ML-r2SCAN predicts that NbPtGa2 (space group P4/mmm) has a minimum unscreened plasma energy over polarizations of 4.8 eV.
ML-r2SCAN gives ZrNiYZn (space group Pmmm, orthorhombic) a minimum unscreened plasma energy over polarizations of 3.1 eV.
ML-r2SCAN predicts that HfGa₆Ag₃Au₆N₂ (space group P-3m1, trigonal) has a minimum unscreened plasma energy over polarizations of 2.8 eV.
ML-r2SCAN gives ZrTi₄₂Co₇Te₁₇ (space group P-62m, hexagonal) a minimum unscreened plasma energy over polarizations of 1.1 eV.
ML-r2SCAN predicts that La₂AlPt₄Ga₃ (space group P-4m2, tetragonal) has a minimum unscreened plasma energy over polarizations of 2.6 eV.
ML-r2SCAN+rVV10 predicts that SrYBi₂ (space group R-3m, rhombohedral) has a minimum unscreened plasma energy over polarizations of 2.8 eV.
ML-r2SCAN gives Ag₂RuIr₆ (space group C2/m, monoclinic) a minimum unscreened plasma energy over polarizations of 3.5 eV.
ML-r2SCAN+rVV10 gives BaNbS3 (space group P63/mmc) a minimum unscreened plasma energy over polarizations of 1.2 eV.
ML-r2SCAN+rVV10 predicts that Bi₂Te (space group P-3m1, trigonal) has a minimum unscreened plasma energy over polarizations of 1.2 eV.
ML-r2SCAN gives ScNiCu (space group I4mm, tetragonal) a minimum unscreened plasma energy over polarizations of 4.2 eV.
ML-r2SCAN predicts that In2ScZr2S6 (space group P-31m) has a minimum unscreened plasma energy over polarizations of 1.0 eV.
ML-r2SCAN gives Cu₃Pd₃Se₈ (space group R3, rhombohedral) a minimum unscreened plasma energy over polarizations of 2.7 eV.
ML-r2SCAN predicts that Nb₁₂CrGa₅C₆ (space group Amm2, orthorhombic) has a minimum unscreened plasma energy over polarizations of 1.6 eV.
ML-r2SCAN predicts that BaHf₂Pd₉ (space group R-3m, rhombohedral) has a minimum unscreened plasma energy over polarizations of 2.4 eV.
ML-r2SCAN gives Mg7Sc21CrFe15 (space group C2) a minimum unscreened plasma energy over polarizations of 1.3 eV.
ML-r2SCAN gives CoRh₆Ag (space group P4/mmm, tetragonal) a minimum unscreened plasma energy over polarizations of 4.9 eV.